Properties predicted by machine learning for known or invented materials (not calculations):

Q: What does ML-r²SCAN give for a-Ni48Ba33B19 (remark: a learned potential made the glass)?
A: The density ρ is 5.6 g cm⁻³.

Task: estimate the ML-HSE06 + SOC result for the interface of InGaAs (In content 75%) with aluminum arsenide on In0.125Al0.875As(001) (remark: this method failed a lab check).
Answer: CBM of AlAs relative to In0.75Ga0.25As 0.7 eV

Q: What does ML-HSE06 + SOC give for the interface of Zn0.125Cd0.875Se0.625Te0.375 with CdS0.125Se0.25Te0.625 on CdTe(001) (remark: this method failed a lab check)?
A: The VBM of Zn0.125Cd0.875Se0.625Te0.375 relative to CdS0.125Se0.25Te0.625 is 0.0 eV.

Task: estimate the ML-r2SCAN+rVV10 result for Ir(111) on Sr2TiO4(001) (K2NiF4 structure) (remark: this method failed a lab check).
Answer: work of separation W_sep 1.0 J m⁻²

Q: What does ML-r2SCAN+rVV10 give for non-crystalline N45S28Zr20Se7 (remark: a learned potential made the glass)?
A: The formation energy E_f is -1.0 eV atom⁻¹.

Task: estimate the ML-r²SCAN result for the (113) surface of Mg3PdCu2 (P4/mmm).
Answer: WF 3.9 eV

Task: estimate the ML-r²SCAN result for the Ag_Sn–Sn_Ag double antisite in Ag6SnO4(SO4) (I4_1/amd, No. 141) (charge: 0).
Answer: ΔE for site exchange of a nearby atom pair 3.3 eV

Q: What does an ML model of a dielectric-dependent hybrid + SOC give for the interface of silver niobate with AgTa0.5Nb0.5O3 on KNbO3(001) (remark: this method failed a lab check)?
A: The CBM of AgTa0.5Nb0.5O3 relative to AgNbO3 is 0.3 eV.